Machine-learning estimates, not calculations

| formula | space group | system | functional | remark | result |
|---|---|---|---|---|---|
| HfO2 | Pca21 | Be_Hf-Cu_i pair | ML-HSE06 | shallow levels aren't counted | +3/+2 ionization level above the VBM 0.56 eV |
| wurtzite AlN | P63mc | Cl in place of one N atom beside C substituting for N | estimated HSE06 | shallow levels aren't counted | +1/-1 thermodynamic level (from VBM) 5.23 eV |
| cubic Y2O3 | - | Na on Y's site next to Si on Y's site | ML-predicted HSE06 | shallow levels aren't counted | location of ε(+1/0) above the valence band edge 1.07 eV |
| β-Ga2O3 | - | 1NN complex of the Be-on-Ga substitution with W occupying one Ga site | ML-predicted HSE06 | shallow levels aren't counted | E(0/-1) − E_VBM 3.97 eV |
| sapphire (Al2O3) | - | K on Al's site next to a vacancy of O | ML-predicted HSE06 | shallow levels aren't counted | 0/-1 charge-state transition energy above the VBM 4.84 eV |
| diamond cubic Si | Fd-3m | extra, interstitial iron atom next to a Si_i interstitial | surrogate HSE06 | shallow levels aren't counted | transition level above valence band (+2/+1) 0.15 eV |
| 4H-SiC | - | substitutional Se on the C site paired with the S-on-C substitution at nearest-neighbour distance | surrogate HSE06 | shallow levels aren't counted | location of ε(+4/+2) above the valence band edge 1.6 eV |
| wurtzite GaN | - | Sb_Ga-V_Ga pair | surrogate HSE06 | shallow levels aren't counted | ε(0/-1) referenced to the valence band edge 1.62 eV |
| wurtzite ZnO | - | Be on Zn's site next to P on O's site | ML-HSE06 | shallow levels aren't counted | ε(+1/0) above the valence band maximum 1.14 eV |
| rutile TiO2 | P42/mnm | complex of Be substituting for Ti and a single Sr atom replacing Ti at nearest-neighbour separation | ML-predicted HSE06 | shallow levels aren't counted | location of ε(-2/-4) above the valence band edge 1.17 eV |